Crystal; Symmetry; Case; Functional; Remark; Result
Sr2P2S6; P21/c; F on S's site, in the growth that favours it most; ML-r²SCAN with HSE06 band edges; further charges may be stable; formation energy with the Fermi level at midgap 1.40 eV
Ca3Al3NbSi2O14; P321; Au on O's site, in the growth that favours it most; ML-r²SCAN with HSE06 band edges; further charges may be stable; formation energy with the Fermi level at midgap 3.09 eV
HfO8SrV2; C2/m, #12; vacant O site, growth conditions giving the lowest defect formation energy; ML-r²SCAN with HSE06 band edges; further charges may be stable; formation energy with the Fermi level at midgap 0.73 eV
Mg3BeS4; P-43m; interstitial S, in the growth that favours it most; ML-r²SCAN+rVV10 with HSE06 band edges; further charges may be stable; formation energy with the Fermi level at midgap 1.26 eV
La4As2Se3; Immm; Mn on La's site, in the growth that favours it most; ML-r²SCAN with HSE06 band edges; further charges may be stable; formation energy with the Fermi level at midgap 1.70 eV
Cu3PS2Se2; Pmn21, #31; As incorporated on the Se sublattice; an ML model of the study of a defect (r²SCAN, against HSE06's band edges); further charges may be stable; ΔEf of the defect at midgap under optimal growth conditions for its formation 0.82 eV
AlGaP2; R3m, #160; Cr incorporated on the Ga sublattice, growth conditions giving the lowest defect formation energy; ML-r²SCAN with HSE06 band edges; further charges may be stable; formation energy with the Fermi level at midgap 1.61 eV
Hf7O16Zr; P1, #1; Al incorporated on the Zr sublattice, growth conditions giving the lowest defect formation energy; ML-r²SCAN with HSE06 band edges; further charges may be stable; formation energy with the Fermi level at midgap 0.77 eV
Bi2WO6; Pca21; Pb on Bi's site, in the growth that favours it most; ML-r²SCAN with HSE06 band edges; further charges may be stable; formation energy with the Fermi level at midgap 0.54 eV
O4Y2; C2/m, #12; H in an interstitial position; an ML model of the study of a defect (r²SCAN, against HSE06's band edges); further charges may be stable; ΔEf of the defect at midgap under optimal growth conditions for its formation 0.87 eV
antimony(III) oxide fluoride; Pnma, #62; S incorporated on the F sublattice, growth conditions giving the lowest defect formation energy; ML-r²SCAN+rVV10 with HSE06 band edges; further charges may be stable; formation energy with the Fermi level at midgap 0.68 eV
Al4BaO7; Pmn21, #31; Mg incorporated on the Al sublattice, growth conditions giving the lowest defect formation energy; ML-r²SCAN with HSE06 band edges; further charges may be stable; formation energy with the Fermi level at midgap 0.77 eV
O5Si2Sr; Pnma, #62; Al incorporated on the Si sublattice, growth conditions giving the lowest defect formation energy; ML-r²SCAN with HSE06 band edges; further charges may be stable; formation energy with the Fermi level at midgap 0.59 eV
Ga7AlN8; F-43m; Mg on Ga's site, in the growth that favours it most; ML-r²SCAN with HSE06 band edges; further charges may be stable; formation energy with the Fermi level at midgap 0.82 eV
K2PtTe2; Immm, #71; vacant Pt site, growth conditions giving the lowest defect formation energy; ML-r²SCAN with HSE06 band edges; further charges may be stable; formation energy with the Fermi level at midgap 0.99 eV
BaO6RhSrTa; Cmcm, #63; vacant O site, growth conditions giving the lowest defect formation energy; ML-r²SCAN with HSE06 band edges; further charges may be stable; formation energy with the Fermi level at midgap 2.35 eV
baria; P63/mmc, #194; Al in an interstitial position, growth conditions giving the lowest defect formation energy; ML-r²SCAN with HSE06 band edges; further charges may be stable; formation energy with the Fermi level at midgap 0.87 eV
O4Sr2Zr; I4/mmm, #139; Zr-on-Sr antisite, growth conditions giving the lowest defect formation energy; ML-r²SCAN with HSE06 band edges; further charges may be stable; formation energy with the Fermi level at midgap -1.28 eV
SiTeS; R3; S vacancy, in the growth that favours it most; ML-r²SCAN with HSE06 band edges; further charges may be stable; formation energy with the Fermi level at midgap 1.25 eV
CdGaSbSe; R3m; Fe on Ga's site, in the growth that favours it most; ML-r²SCAN+rVV10 with HSE06 band edges; further charges may be stable; formation energy with the Fermi level at midgap 1.13 eV
magnesium molybdate; C2/m, #12; Li in an interstitial position; an ML model of the study of a defect (r²SCAN, against HSE06's band edges); further charges may be stable; ΔEf of the defect at midgap under optimal growth conditions for its formation -0.07 eV
moskvinite-(Y) (KNa2O15Si6Y); -; Ba incorporated on the K sublattice, growth conditions giving the lowest defect formation energy; ML-r²SCAN with HSE06 band edges; further charges may be stable; formation energy with the Fermi level at midgap -1.01 eV
Mg4O5Zn; C2/m, #12; S in an interstitial position, growth conditions giving the lowest defect formation energy; ML-r²SCAN with HSE06 band edges; further charges may be stable; formation energy with the Fermi level at midgap 6.82 eV
SrB4S7; C2/c; Nb on B's site, in the growth that favours it most; ML-r²SCAN with HSE06 band edges; further charges may be stable; formation energy with the Fermi level at midgap 2.86 eV